Estimated by a model fitted to DFT

[ML-r2SCAN+rVV10] Pm-3m PdCu3(100) on P4/mmm Ba2Nb5O9(001): interfacial work of separation = 1.49 J/m2
[ML-r2SCAN+rVV10] film of orthorhombic Zr₂Se(110) on orthorhombic Ba₂ZnAs₂(010) (remark: this method failed a lab check: work of separation): interfacial work of separation = 1.22 J/m2
[ML-r2SCAN+rVV10] P-3m1 SiTe2(10-10) on F-43m GaP(111)B (remark: this method failed a lab check: work of separation): interfacial work of separation = 0.97 J/m2
[ML-r2SCAN+rVV10] film of cubic MgPd(111) on hexagonal TiB₂(10-11): interfacial work of separation = 2.77 J/m2
[ML-r2SCAN+rVV10] film of cubic Laves phase YRh₂(110) on cubic Ba₃SnO(110): interfacial work of separation = 1.79 J/m2
[ML-r2SCAN+rVV10] film of cubic TlBr(110) on rhombohedral BaSiF₆(11-20): interfacial work of separation = 0.25 J/m2
[ML-r2SCAN+rVV10] Fm-3m Mg2Sn(110) on F-43m ZnSe(110): interfacial work of separation = 0.5 J/m2
[ML-r2SCAN+rVV10] film of hexagonal AuSn(0001) on cubic Cs₂TeCl₆(111) (remark: this method failed a lab check: work of separation): interfacial work of separation = 0.3 J/m2
[ML-r2SCAN+rVV10] C2/m Nb2Se(001) on P21/m TiS3(101) (remark: this method failed a lab check: work of separation): interfacial work of separation = 0.72 J/m2
[ML-r2SCAN+rVV10] film of trigonal Ta₂C(0001) on cubic Sc₃InN(111): interfacial work of separation = 4.45 J/m2
[ML-r2SCAN+rVV10] film of tetragonal Ga₂Te₅(101) on rhombohedral NaLuS₂(0001): interfacial work of separation = 0.34 J/m2
[ML-r2SCAN+rVV10] R32 Ni3S2(10-11) on P21/m Ir4Si5(001): interfacial work of separation = 2.11 J/m2
[ML-r2SCAN+rVV10] film of A15 Nb₃Au(110) on cubic YH₂(110): interfacial work of separation = 2.5 J/m2
[ML-r2SCAN+rVV10] film of orthorhombic Ta₅B₆(010) on face-centered cubic Ag(100): interfacial work of separation = 2.85 J/m2
[ML-r2SCAN+rVV10] film of trigonal Ho₂O₂Se(0001) on hexagonal BN(0001): interfacial work of separation = 0.26 J/m2
[ML-r2SCAN+rVV10] film of tetragonal W₂B(211) on cubic NiMnSb(111): interfacial work of separation = 3.87 J/m2
[ML-r2SCAN+rVV10] film of orthorhombic Y₃Ge₅(010) on cubic Fe(110): interfacial work of separation = 2.91 J/m2
[ML-r2SCAN+rVV10] film of bcc Cs(100) on cubic Laves phase YPt₂(100): interfacial work of separation = 1.18 J/m2
[ML-r2SCAN+rVV10] film of C11b TaNi₂(001) on cubic TiRu(110): interfacial work of separation = 4.54 J/m2
[ML-r2SCAN+rVV10] P63/mmc Zn(10-10) on P63/mmc K3Bi(0001) (remark: this method failed a lab check: work of separation): interfacial work of separation = 0.6 J/m2
[ML-r2SCAN+rVV10] I4/mmm Hf3Te2(001) on P63/mmc Ti2AlN(0001): interfacial work of separation = 2.04 J/m2
[ML-r2SCAN+rVV10] film of tetragonal AlInAs₂(100) [zincblende (110)] on tetragonal Pb₂ZrTiO₆(110) [perovskite (100)]: interfacial work of separation = 1.03 J/m2
[ML-r2SCAN+rVV10] Sc(0001) on BaO(110) (rock salt structure) (remark: this method failed a lab check: a work of adhesion's change between two substrates): interfacial work of separation = 2.13 J/m2
[ML-r2SCAN+rVV10] I4/mmm HfH2(112) on P213 PdGa(100): interfacial work of separation = 2.69 J/m2